These calculated values have been blurred a little, so none is exact.

As for vacancy-mediated Ge diffusion on the Nb sublattice in bcc Nb (Im3̄m), the energy of the highest saddle point for an impurity jump with approximate r2SCAN comes out at 0.86 eV.
The approximate r2SCAN functional places the metastable (2-/3-) charge transition level above the VBM for the complex formed by Mg substituting for Hf and F substituting for O (Mg_Hf–F_O) in orthorhombic HfO₂ (Pca2₁) at about 4.80 eV.
The short answer is that the approximate PBE0 (2+/+) charge transition level above the VBM for the complex formed by a H interstitial and a vacant N site (Hᵢ–Va_N) in cubic BN (F4̄3m) (remark: the atom fills the vacancy; v_N–H_i can rearrange into a lower defect) is 3.40 eV.
Entry for the complex formed by S substituting for N and B substituting for Ga (S_N–B_Ga) in wurtzite GaN: approximate r2SCAN lowest energy found at a separation of 3.74 Å relative to the nearest-neighbor pair (charge state +1) = about 0.8 eV.
